Estimates for ideal, clean interfaces

CsCl-type TiTc(110)/TiO2(100) (P42/mnm) interface; ML-estimated r²SCAN+rVV10 (remark: this method failed a lab check: work of separation); interfacial work of separation: 2.13 J m-2
tetragonal Cu2HgGeS4(001)/defect chalcopyrite ZnAl2Se4(100) interface; ML-estimated r²SCAN+rVV10; interfacial work of separation: 0.28 J m-2
orthorhombic PtGe(011)/monoclinic AlGa3N4(010) [wurtzite (11-20)] interface; ML-estimated r²SCAN+rVV10 (remark: this method failed a lab check: work of separation); interfacial work of separation: 1.78 J m-2
Re(0001)/B-terminated ReB2(0001) stack; ML-estimated r²SCAN+rVV10 (remark: this method has passed no lab check, and failed one on pairs that react); interfacial work of separation: 4.93 J m-2
Cmmm Ta5B6(010) on P4/mbm Hf3Si2(100); ML-estimated r²SCAN+rVV10; interfacial work of separation: 4.43 J m-2
Sn(100) on Ti2N(111) (anti-rutile structure); ML-estimated r²SCAN+rVV10 (remark: this method has passed no lab check, and failed one on pairs that react); interfacial work of separation: 1.99 J m-2
cubic FeCo(110)/tetragonal Pr2O2Te(101) interface; ML-estimated r²SCAN+rVV10 (remark: this method failed a lab check: work of separation); interfacial work of separation: 1.36 J m-2
hexagonal SrCuAs(0001)/cubic SrCl2(111) interface; ML-estimated r²SCAN+rVV10; interfacial work of separation: 0.32 J m-2
hexagonal Mg(10-11)/rhombohedral LiCoO2(0001) interface; ML-estimated r²SCAN+rVV10 (remark: this method failed a lab check: work of separation); interfacial work of separation: 0.45 J m-2
tetragonal ZnGa2Te4(100)/rhombohedral CuRhO2(10-11) interface; ML-estimated r²SCAN+rVV10; interfacial work of separation: 1.39 J m-2
tetragonal Pb2ZrTiO6(100) [perovskite (110)]/cubic NaCl(100) interface; ML-estimated r²SCAN+rVV10; interfacial work of separation: 0.57 J m-2
Pm-3m TiIr3(100) on Pm-3m ErMg(111); ML-estimated r²SCAN+rVV10; interfacial work of separation: 4.23 J m-2
rock-salt NbN(100)/rhombohedral BaGeF6(11-20) interface; ML-estimated r²SCAN+rVV10 (remark: this method failed a lab check: work of separation); interfacial work of separation: 1.06 J m-2
Pnma PtSi(101) on P-6m2 InSe(0001); ML-estimated r²SCAN+rVV10 (remark: this method failed a lab check: work of separation); interfacial work of separation: 0.5 J m-2
Mn5Si3-type Ti5Si3(10-10)/cubic CoSi2(110) interface; ML-estimated r²SCAN+rVV10; interfacial work of separation: 4.28 J m-2
trigonal Ta2C(01-11)/CaF2-type NiSi2(110) interface; ML-estimated r²SCAN+rVV10; interfacial work of separation: 3.04 J m-2
tetragonal ZrS(001)/orthorhombic TiSi(110) interface; ML-estimated r²SCAN+rVV10; interfacial work of separation: 0.94 J m-2
hexagonal Pt2B(10-10)/hexagonal WC(11-20) interface; ML-estimated r²SCAN+rVV10; interfacial work of separation: 4.76 J m-2
C2/m Ni3Sn4(100) on P63/mmc Pm(0001); ML-estimated r²SCAN+rVV10; interfacial work of separation: 3.17 J m-2
Be(0001) on SiO2(001) (α-cristobalite structure); ML-estimated r²SCAN+rVV10 (remark: this method failed a lab check: a work of adhesion's change between two substrates); interfacial work of separation: 1.8 J m-2
cubic ZnAl2O4(110)/cubic Cu3NbS4(110) interface; ML-estimated r²SCAN+rVV10; interfacial work of separation: 1.36 J m-2
P-6m2 MoC(11-20) on P63/mmc Re(10-11); ML-estimated r²SCAN+rVV10; interfacial work of separation: 6.19 J m-2
Cmcm TaB(010) on P-3m1 AgScSe2(10-10); ML-estimated r²SCAN+rVV10 (remark: this method failed a lab check: work of separation); interfacial work of separation: 2.7 J m-2
AgMg(110) on SrF2(111) (fluorite structure); ML-estimated r²SCAN+rVV10 (remark: this method failed a lab check: a work of adhesion's change between two substrates); interfacial work of separation: 0.43 J m-2